Machine-learning estimates for possibly hypothetical materials

According to ML-r²SCAN, hexagonal CaZnBi (space group P63mc) has an electrical resistivity at 300 K of 68 μΩ·cm. At the ML-r²SCAN+rVV10 level, tetragonal BaAg2Sb2(102) surface (space group P4/nmm) shows a WF of 3.92 eV.